Estimates from a network trained on simulations for real and hypothetical materials.

ML-r²SCAN gives ordered Mg0.25Hg0.75S in #6 a valence band DOS mass of 1.44 m_e.

ML-r²SCAN predicts that La2Mg7NbIn in I4mm has an elastic tensor component C12 of 28 GPa.

ML-r²SCAN predicts that VSr5 in Cmmm has a mean-field ordering temperature of 370 K.

ML-r2SCAN+U gives the (100) surface of chromium tin titanium oxide (CrSnTiO6) in #102 a filled surface-state level above E_v of 0.270 eV.

ML-r2SCAN+rVV10 gives copper(001) on a Mo-ended molybdenum monocarbide (0001) substrate (remark: this method failed a lab check) a work of adhesion (limited to the metal's work of cohesion) of 3.98 J/m².

ML-r²SCAN gives Mg3Cu10Ir5Ru6Pt12 in #162 a ρ × λ (best axis) of 9.2 ×10⁻¹⁶ Ω m².

ML-r2SCAN+rVV10 gives ScHf3Si4 in Pmm2 an rms Fermi velocity ⟨v_F²⟩^(1/2) of 4.71 ×10⁵ m/s.

ML-r2SCAN+rVV10 predicts that amorphous Si64Al26Ba10 oxynitride with 59% N (remark: a learned potential made the glass) has a bond length (mean) of 1.964 Å.